ML estimates for real and hypothetical materials (not calculations).

* Cs5Nb2S4Cl9 (Immm), Se on Cl's site, in the growth that favours it most: ML-r²SCAN+rVV10 with HSE06 band edges (remark: further charges may be stable) formation energy with Fermi level in mid gap 0.92 eV
* AuAlTe₂ (Ibam), Mgᵢ, optimal growth conditions for forming the defect: ML-r²SCAN with HSE06 band edges (remark: further charges may be stable) formation energy with Fermi level in mid gap 1.87 eV
* lithium orthoantimonate (Li₃SbO₄) (P2/c), Hᵢ, optimal growth conditions for forming the defect: ML-r²SCAN with HSE06 band edges (remark: further charges may be stable) formation energy with Fermi level in mid gap 0.36 eV
* Bi₂Se₂S (Pnma), F(Se), optimal growth conditions for forming the defect: ML-r²SCAN+rVV10 with HSE06 band edges (remark: further charges may be stable) formation energy with Fermi level in mid gap 0.16 eV
* BaCd₂Si₂O₇ (Cmcm), Zn(Cd), optimal growth conditions for forming the defect: ML-r²SCAN with HSE06 band edges (remark: further charges may be stable) formation energy with Fermi level in mid gap 0.26 eV
* Ga₃AlO₆ (R3̄), Hᵢ, optimal growth conditions for forming the defect: ML-r²SCAN with HSE06 band edges (remark: further charges may be stable) formation energy with Fermi level in mid gap 0.83 eV
* aluminum oxide (Al₂O₃) (R3̄c), Gd(Al), optimal growth conditions for forming the defect: ML-r²SCAN with HSE06 band edges (remark: further charges may be stable) formation energy with Fermi level in mid gap 2.86 eV
* GeSi₇ (P4̄3m), Mn(Ge), optimal growth conditions for forming the defect: ML-r²SCAN with HSE06 band edges (remark: further charges may be stable) formation energy with Fermi level in mid gap 2.18 eV
* Ba₂ZrTiO₆ (Fm3̄m), Al(Zr), optimal growth conditions for forming the defect: ML-r²SCAN with HSE06 band edges (remark: further charges may be stable) formation energy with Fermi level in mid gap 0.55 eV
* Cu₅Sb₃Au₂S₈ (Pnma), Cuᵢ, optimal growth conditions for forming the defect: ML-r²SCAN+rVV10 with HSE06 band edges (remark: further charges may be stable) formation energy with Fermi level in mid gap 0.95 eV
* MgHgSe2 (I-42d), Mg vacancy, in the growth that favours it most: ML-r²SCAN+rVV10 with HSE06 band edges (remark: further charges may be stable) formation energy with Fermi level in mid gap 1.54 eV
* Cu₂MgSiS₄ (Pmn2₁), Hᵢ: an ML model of the study of a defect (r²SCAN, against HSE06's band edges) (remark: further charges may be stable) defect's formation energy in mid-gap, under the growth that favours it 1.91 eV
* MgGaAlS₄ (P4/nbm), Ga(Al), optimal growth conditions for forming the defect: ML-r²SCAN with HSE06 band edges (remark: further charges may be stable) formation energy with Fermi level in mid gap -0.01 eV
* niobium dioxide (NbO₂) (P2₁/c), S(O), optimal growth conditions for forming the defect: ML-r²SCAN with HSE06 band edges (remark: further charges may be stable) formation energy with Fermi level in mid gap 1.80 eV
* Ge₃TiO₈ (I4̄2m), Pdᵢ: an ML model of the study of a defect (r²SCAN, against HSE06's band edges) (remark: further charges may be stable) defect's formation energy in mid-gap, under the growth that favours it 3.20 eV
* WS2 (Pbca), W vacancy, in the growth that favours it most: ML-r²SCAN with HSE06 band edges (remark: further charges may be stable) formation energy with Fermi level in mid gap 3.58 eV
* polar orthorhombic zirconium dioxide, N(O): an ML model of the study of a defect (r²SCAN, against HSE06's band edges) (remark: further charges may be stable) defect's formation energy in mid-gap, under the growth that favours it 1.59 eV
* LaSeF (P63/mmc), interstitial H, in the growth that favours it most: ML-r²SCAN with HSE06 band edges (remark: further charges may be stable) formation energy with Fermi level in mid gap 1.37 eV
* SrCuCrSe₃ (P2₁/m), Ru(Sr): an ML model of the study of a defect (r²SCAN+rVV10, against HSE06's band edges) (remark: further charges may be stable) defect's formation energy in mid-gap, under the growth that favours it 1.99 eV
* MgZnSe₂ (Cm), Vac(Mg), optimal growth conditions for forming the defect: ML-r²SCAN+rVV10 with HSE06 band edges (remark: further charges may be stable) formation energy with Fermi level in mid gap 1.46 eV
* CuNb3O8 (P21/c), N on O's site, in the growth that favours it most: ML-r²SCAN with HSE06 band edges (remark: further charges may be stable) formation energy with Fermi level in mid gap 2.89 eV
* KNaS (Pnma), Sr(K), optimal growth conditions for forming the defect: ML-r²SCAN+rVV10 with HSE06 band edges (remark: further charges may be stable) formation energy with Fermi level in mid gap -0.50 eV
* Ge₃TeSe₂ (P3m1), Ir(Ge), optimal growth conditions for forming the defect: ML-r²SCAN+rVV10 with HSE06 band edges (remark: further charges may be stable) formation energy with Fermi level in mid gap 1.43 eV
* Ba2InNbO6 (P21/c), Ba vacancy, in the growth that favours it most: ML-r²SCAN with HSE06 band edges (remark: further charges may be stable) formation energy with Fermi level in mid gap 0.38 eV